Provenance: each value below was estimated by a machine-learned model emulating the named method, and none was calculated or measured. Some random noise has been added.

Applied to diamond cubic Si (Fd-3m) containing interstitial W attached to a monovacancy with two S substituted in its first shell, surrogate HSE06 gives the trap binding energy (last interstitial only, all species neutral, positive if trapped) as about 2.3 eV.
In the surrogate HSE06 description of an interstitial H atom trapped by a complex of one vacancy and four Se on adjoining lattice sites in diamond cubic Si (Fd-3m), the trapping energy (energy released when the neutral cluster binds one more neutral interstitial) is 0.95 eV.
The value we adopt for the surrogate HSE06 total neutral-cluster binding energy of a monovacancy with three As and one Te substituted in its first shell in Si is 8.19 eV.
Surrogate HSE06 puts the trap binding energy (last interstitial only, all species neutral, positive if trapped) for a dopant-vacancy complex of composition S4V in diamond cubic Si after capturing one N atom in an interstitial position at -1.2 eV.
When the complex formed by oxygen replacing germanium and palladium replacing germanium in zinc-blende Si$_{0.5}$Ge$_{0.5}$ (an ordered alloy) is treated with surrogate HSE06, the pairing energy for neutral pair from neutral constituents (energy released on pairing) is 1.1 eV.
Using surrogate HSE06, we find that the binding energy for neutral defects (energy cost of separating the pair) for interstitial Au next to interstitial Co in zinc-blende SiGe (F-43m, an ordered alloy) is about 0.8 eV.
